Within ML-r2SCAN+rVV10, HfRu2Se3S3 (C2/m) is found to have an electron effective mass m* of 0.83 m_e.
the InGaAs (In content 56.25%)–GaAsSb (Sb content 93.75%) heterointerface grown on In0.4375Ga0.5625As(001) was studied in ML-HSE06 + spin-orbit coupling (remark: this method failed a lab check), where its conduction band offset of GaAs0.0625Sb0.9375 with respect to In0.5625Ga0.4375As equals 0.82 eV.
Hf2Ti3NpN6 (C2/m) was studied in ML-r²SCAN, where its predicted bandgap energy equals 0.00 eV.
Mg on Y's site in YF3 (P63/m) was studied in ML-HSE06 (remark: further charges may be stable), where its (-/0) defect level above the top of the valence band equals 1.78 eV.
Within ML-r²SCAN, VMnRuSi (F-43m) is found to have a heat of formation of -0.49 eV atom⁻¹.
C_N in InN (P63mc) was studied in ML-HSE06 (remark: further charges may be stable), where its (-/0) defect level above the top of the valence band equals 0.57 eV.
Within ML-r2SCAN, quasi-harmonic to first order, NaPrCd2S4 (P-3m1) is found to have a mean linear thermal expansion coefficient at 300 K from r2SCAN of 13.1 ×10⁻⁶ K⁻¹.
the In0.25Ga0.75As0.1875P0.8125–In0.3125Al0.5625Ga0.125P heterointerface grown on Ge(110) was studied in ML-HSE06 + spin-orbit coupling (remark: this method failed a lab check), where its valence band offset of In0.25Ga0.75As0.1875P0.8125 with respect to In0.3125Al0.5625Ga0.125P equals 0.41 eV.